Estimates, from a fitted model

# ML-estimated CTE [10⁻⁶/K]; ML-estimated polycrystalline bulk modulus [GPa]; ML-estimated elastic modulus E [GPa]; ML-estimated thermal conductivity [W m⁻¹ K⁻¹]
Ga<sub>3</sub>ErSr<sub>4</sub>O<sub>10</sub> 8.9 100 130 1.85
InMn<sub>2</sub>CuSe<sub>4</sub> 7.1 51 46 2.50
Ba5VRe3O18 13.5 66 69 1.62
Rb<sub>2</sub>B<sub>10</sub>P<sub>3</sub>H<sub>16</sub> 31.6 13 18 2.30
Hg<sub>4</sub>AgNi 20.9 72 61 38.4
Hf<sub>0.02</sub>Zr<sub>0.98</sub>Br<sub>3.1</sub> 27.7 16 24 1.49
GdPt<sub>4.9</sub>Pd<sub>0.1</sub> 8.1 200 220 24.4
FeN2Y 8.4 150 180 14.2
TaZr 6.4 130 75 17.9
ScRh<sub>3</sub>B<sub>0.81</sub>C<sub>0.19</sub> 8.6 210 240 20.2
F<sub>13</sub>N<sub>2</sub> 36.8 6.5 10 1.75
ZrC<sub>2</sub> 7.5 190 280 33.1
TiGe 11.1 130 200 7.8
Sb8Fe 14.6 54 76 2.79
PrNi$_3$C 10.2 140 140 12.3
Sn<sub>3</sub>Sc<sub>4</sub>O<sub>12</sub> 8.2 200 250 4.23
Fe<sub>2.41</sub>Al<sub>0.3492</sub>Cr<sub>0.0108</sub>O<sub>4</sub> 9.3 200 200 7.6
elemental fluorine 44.1 4.0 9 2.33
Ta<sub>0.93</sub>Hf<sub>0.07</sub> 6.5 190 180 35.2
hexagonal MgP<sub>2</sub> [P6<sub>3</sub>/mmc, hexagonal] 4.8 50 68 6.0
Cd<sub>3</sub>La<sub>7</sub>O<sub>15</sub>Sc 11.0 120 130 1.76
Zn<sub>2</sub>TeF<sub>10</sub> 17.9 36 56 2.06
Zr<sub>1.5</sub>Cr<sub>1.5</sub> 8.6 120 100 18.7
Al<sub>2</sub>Mn<sub>3</sub>Ti<sub>3</sub>O<sub>12</sub> 7.2 170 210 3.14